Estimated by a model fitted to DFT

compound & theory & remark & ideal work of separation [J/m²] \\
\hline
Pn-3m cuprous oxide (111) with a P6/mmm hafnium diboride (0001) overlayer & ML-predicted r2SCAN+rVV10 & this method failed a lab check: work of separation & 4.5 \\
Cmcm Zr3AlN(021) on F-43m ZnSe(110) & ML-predicted r2SCAN+rVV10 & this method failed a lab check: work of separation & 1.9 \\
P4/mmm FeNi(101) with a P2_13 cobalt monosilicide (110) overlayer & ML-predicted r2SCAN+rVV10 & - & 3.7 \\
F-43m ScAuSn(100) with a Fm-3m rhodium(111) overlayer & ML-predicted r2SCAN+rVV10 & this method failed a lab check: work of separation & 3.6 \\
Pnma SrRuO3(010) on P-43m Cu3TaS4(100) & ML-predicted r2SCAN+rVV10 & this method failed a lab check: work of separation & 1.3 \\
I4/mmm TiAl3(001) on R-3m Bi2Te2Se(0001) & ML-predicted r2SCAN+rVV10 & this method failed a lab check: work of separation & 1.3 \\
Pm-3m NbIr3(100) on P63/mmc Hf(0001) & ML-predicted r2SCAN+rVV10 & - & 6.6 \\
I-42d cadmium silicon arsenide (110) with a Cmc2_1 HfGeTe4(010) overlayer & ML-predicted r2SCAN+rVV10 & - & 0.3 \\
Fm-3m aluminum(100) with a P6/mmm zirconium diboride (11-20) overlayer & ML-predicted r2SCAN+rVV10 & - & 3.3 \\
Fm-3m rubidium bromide (100) with a P6_3/mmc neodymium(0001) overlayer & ML-predicted r2SCAN+rVV10 & this method failed a lab check: work of separation & 0.3 \\
P-62m Pd2Si(10-10) on Fm-3m Li2Te(110) & ML-predicted r2SCAN+rVV10 & this method failed a lab check: work of separation & 1.1 \\
Fd-3m ZrMo2(111) on Pm-3m HoTl(110) & ML-predicted r2SCAN+rVV10 & - & 3.3 \\